Machine-learning estimates, not calculations

| Formula | Space group | Case | Theory | Remark | Result |
|---|---|---|---|---|---|
| monoclinic HfO2 | P21/c | Fe on Hf's site next to a vacancy of Hf | estimated hybrid DFT (HSE06) | - | E_bind (Fe_Hf^- + V_Hf^2- -> (Fe_Hf–V_Hf)^3-, positive if bound) 0.14 eV |
| cubic InP | F-43m, cubic | defect pair of a substitutional B impurity at the In site and a substitutional Fe impurity at the In site | estimated hybrid DFT (HSE06) | shallow levels aren't counted | (-/0) acceptor level below the conduction band 0.61 eV |
| 4H-SiC | P63mc | Au on Si's site next to interstitial Cl | estimated hybrid DFT (HSE06) | shallow levels aren't counted | (0/+) donor level above the valence band 0.37 eV |
| wurtzite AlN | - | defect pair of a substitutional C impurity at the Al site and a substitutional Mg impurity at the Al site | ML-hybrid DFT (HSE06) | - | E_bind (C_Al^3- + Mg_Al^- -> (C_Al–Mg_Al)^4-, positive if bound) -0.96 eV |
| monoclinic Ga2O3 | - | defect pair of a substitutional C impurity at the Ga site and the Ga vacancy | surrogate hybrid DFT (HSE06) | - | E_bind (C_Ga^+ + V_Ga^- -> (C_Ga–V_Ga)^0, positive if bound) 1.33 eV |
| bixbyite In2O3 | Ia-3 | As on In's site next to Fe on In's site | surrogate hybrid DFT (HSE06) | shallow levels aren't counted | (2+/3+) triple donor level above the valence band 0.08 eV |
| rhombohedral TaLiO3 | - | migration of the Pt interstitial, q=0 | surrogate DFT (r2SCAN) | - | migration barrier 1.24 eV |
| tetragonal ZrO2 | - | O-vacancy-assisted migration of O-site Cl, q=+3 | estimated DFT (r2SCAN) | - | migration barrier 1.41 eV |
| wurtzite GaN | P63mc, hexagonal | defect pair of a substitutional Ag impurity at the Ga site and a substitutional B impurity at the Ga site | ML-hybrid DFT (HSE06) | - | E_bind (Ag_Ga^0 + B_Ga^0 -> (Ag_Ga–B_Ga)^0, positive if bound) 0.52 eV |
| cubic Y2O3 | Ia-3 | As on O's site next to interstitial H | ML-hybrid DFT (HSE06) | - | E_bind (As_O^3+ + H_i^+ -> (As_O–H_i)^4+, positive if bound) -0.31 eV |
| β-Si3N4 | - | defect pair of a substitutional Al impurity at the Si site and a substitutional Mn impurity at the Si site | ML-hybrid DFT (HSE06) | - | E_bind (n-type limit, EF = Ec, positive if bound) -1.2 eV |
| argutite (GeO2) | - | defect pair of a substitutional Ta impurity at the Ge site and a Co interstitial defect | ML-estimated hybrid DFT (HSE06) | - | E_bind (neutral defects, positive if bound) 0 eV |
| rutile SnO2 | P42/mnm | Cu on Sn's site next to Sb on Sn's site | estimated hybrid DFT (HSE06) | - | E_bind (Cu_Sn^3- + Sb_Sn^+ -> (Cu_Sn–Sb_Sn)^2-, positive if bound) 1.34 eV |
| rhombohedral AlLaO3 | R-3c, rhombohedral | defect pair of a substitutional Fe impurity at the La site and a substitutional Zn impurity at the Al site | ML-estimated hybrid DFT (HSE06) | - | E_bind (Fe_La^2+ + Zn_Al^+ -> (Fe_La–Zn_Al)^3+, positive if bound) 0.19 eV |
| zinc-blende AlAs | - | migration of the vanadium interstitial, q=+2 | surrogate DFT (r2SCAN) | - | migration barrier 1.67 eV |
| Si2N2O | Cmc21 | C on Si's site next to Sr on Si's site | ML-hybrid DFT (HSE06) | shallow levels aren't counted | (2-/-) double acceptor level above the valence band 2.8 eV |